Surrogate-model predictions

Crystal & Space group & Case & Functional & Remark & Result \\
\hline
crystalline InGaZnO4, with Ga and Zn ordered in rows & - & Y on the In site paired with a F interstitial & ML-estimated HSE06 & - & energy released by the reaction Y_In(0) + F_i(+2) → Y_In–F_i(+2) 0.47 eV \\
3C-SiC & - & Ru on the Si site beside an As atom occupying a Si site & ML-predicted HSE06 & - & binding energy associated with As_Si(+1) + Ru_Si(+2) → As_Si–Ru_Si(+3) -0.93 eV \\
germanium & - & one O atom in place of a host Ge atom with a single F interstitial as its nearest neighbour & surrogate HSE06 & shallow levels aren't counted & +1/-1 level relative to the VBM 0.63 eV \\
monoclinic ZrO2 & - & interstitial Fe atom paired with the V_O defect at nearest-neighbour distance & ML-predicted HSE06 & shallow levels aren't counted & transition level above valence band (+1/0) 4.01 eV \\
β-Ga2O3 & C2/m & Mo on Ga's site next to Zn on Ga's site & ML-estimated HSE06 & - & stabilization energy of the pair in Mo_Ga(+1) + Zn_Ga(-1) → Mo_Ga–Zn_Ga(0) 0.51 eV \\
HfSiO4 & I41/amd & Ag-on-Si substitution directly beside F substituting for O & ML-predicted HSE06 & - & complex binding energy for total charge 0 1.71 eV \\
alpha-Al2O3 & R-3c & Ag on Al's site next to Mg on Al's site & estimated HSE06 & shallow levels aren't counted & E_C − ε(-1/-2) 6.35 eV \\
zinc-blende GaP & - & interstitial H atom with a single Si atom replacing P as its nearest neighbour & ML-estimated HSE06 & shallow levels aren't counted & ε(0/-2) above the valence band maximum 1.93 eV \\
rhombohedral LaAlO3 & - & Ga occupying one O site immediately neighbouring the S-on-O substitution & ML-estimated HSE06 & shallow levels aren't counted & +5/+3 ionization level above the VBM 2.01 eV \\
wurtzite GaN & - & interstitial N atom adjacent to the Ba-on-Ga substitution & surrogate HSE06 & - & complex binding energy for total charge +2 1.55 eV \\
tetragonal SrTiO3 & - & Nb-on-Ti substitution with one Ge atom in place of a host Sr atom as its nearest neighbour & estimated HSE06 & - & defect-pair binding energy for Ge_Sr(+2) + Nb_Ti(+1) → Ge_Sr–Nb_Ti(+3) 0.03 eV \\
monoclinic HfO2 & - & Br substituting for O next to Y replacing a Hf atom & ML-estimated HSE06 & - & binding energy (positive if they attract) (Br_O(+1) + Y_Hf(-1) → Br_O–Y_Hf(0)) 0.49 eV \\